{"compound": "SrMgTe2", "space_group": "Pnma", "system": "temperature: 300", "method": "ML-r²SCAN+rVV10", "direction-averaged phonon thermal conductivity of the isotopically pure crystal at 300 K from the Boltzmann transport equation with r2SCAN [W/mK]": 0.88}